These calculated values have been blurred a little, so none is exact.

Property: E_seg (relative to bulk In0.25Ga0.75As); system: interfacial As-site P in the In0.25Ga0.75As/GaAs(001) heterostructure (1.56×10¹⁴ cm⁻²); approximate r²SCAN value: about -0.02 eV.
Approximate r²SCAN predicts the segregation energy relative to bulk germanium for P in place of Ge at the interface of GaAs on Ge(001) (1.55×10¹⁴ per cm²) to be about -0.1 eV.
For reference, the approximate r²SCAN E_seg (relative to bulk In0.5Al0.5As) for Se in place of As at the interface of In0.5Al0.5As on In0.5Ga0.5As(001) (1.44×10¹⁴ per cm²) is -0.16 eV.
The approximate r²SCAN E_seg (relative to bulk AlAs) for interfacial As-site P in the AlAs/GaAs(001) heterostructure (0.78×10¹⁴ cm⁻²) is about 0.02 eV.
For Cu (interstitial) at the boundary between the Si0.5Ge0.5 layer and the underlying Ge(001) (1.55×10¹⁴ cm⁻²) (remark: another sort of site lies lower; the alloy is an ordered stand-in), the approximate r²SCAN E_seg (relative to bulk Si0.5Ge0.5) is 0.0 eV.
Within approximate r²SCAN, the E_seg (relative to bulk InP) for Be in place of Al or In at the interface of In0.5Al0.5As on InP(001) (0.72×10¹⁴ per cm²) comes to 0.0 eV.
